Estimated by a model fitted to DFT

Task: estimate the estimated HSE06 result for the 1NN complex of one Li atom in place of a host Hf atom with an interstitial Co atom in monoclinic HfO2.
Answer: complex binding energy, Li_Hf(-1) + Co_i(+3) → Li_Hf–Co_i(+2) 2.43 eV